Calculated results with some random noise added

SnO2 (tin dioxide) [P42/mnm], titanium–vacancy pair moving on the tin sublattice, rutile, net charge -4 by approximate r²SCAN -> migration barrier (along [0 0 1]) 3.11 eV
wurtzite aluminum nitride [P63mc], complex of a nitrogen vacancy defect and a gallium dopant on an aluminum site by approximate HSE -> transition level above valence band (+2/+1) 1.29 eV
m-hafnium oxide, complex of interstitial hydrogen and a strontium dopant on a hafnium site by approximate HSE (remark: the host may rearrange around Sr_Hf–H_i(+1)) -> transition level above valence band (+1/-1) 1.26 eV
molybdenite (molybdenum disulfide) [P63/mmc], complex of a chlorine dopant on a sulfur site and a carbon dopant on a sulfur site by approximate HSE -> transition level above valence band (+1/0) 0.61 eV